Approximate values from a learned model for known or invented materials (not simulated directly)

[ML-r²SCAN] ErPt3P2 in P6/mmm: ΔE_f with SOC = -0.9 eV per atom
[ML-r²SCAN+rVV10] Cs₂HgCl₄ in P2₁/c: ΔE_f with SOC = -1.7 eV per atom
[ML-r²SCAN] La₈RuRh₅ in I-4: ΔE_f with SOC = -0.6 eV per atom
[ML-r²SCAN] Nb₆RhSn in Pm-3: ΔE_f with SOC = -0.2 eV per atom
[ML-r²SCAN] Y₅Ga₄Zr in P4/mmm: ΔE_f with SOC = -0.5 eV per atom
[ML-r²SCAN+rVV10] RaGa₂Se₄ in Cccm: ΔE_f with SOC = -1.2 eV per atom
[ML-r²SCAN] KSmO2 in C2/c: ΔE_f with SOC = -2.9 eV per atom
[ML-r²SCAN+rVV10] LaCu₂Sb₂ in Cmcm: ΔE_f with SOC = -0.6 eV per atom
[ML-r²SCAN+rVV10] LuSbI₆ in C2: ΔE_f with SOC = -1.0 eV per atom
[ML-r²SCAN] CaLaAgZn in Amm2: ΔE_f with SOC = -0.3 eV per atom
[ML-r²SCAN] Co₃CrAl₄ in P4/mmm: ΔE_f with SOC = -0.4 eV per atom
[ML-r²SCAN+rVV10] K₆Ac₄U₂Te₃O₉ in C2: ΔE_f with SOC = -2.6 eV per atom
[ML-r²SCAN+rVV10] TiCu3P2 in C2/m: ΔE_f with SOC = -0.5 eV per atom
[ML-r²SCAN] Ca₂Y₂Zn₃AgAu₉ in Pm: ΔE_f with SOC = -0.6 eV per atom
[ML-r²SCAN] Sc₅As₂Bi in I4/mcm: ΔE_f with SOC = -1.0 eV per atom
[ML-r²SCAN] Na₂SrThF₈ in I-4m2: ΔE_f with SOC = -3.8 eV per atom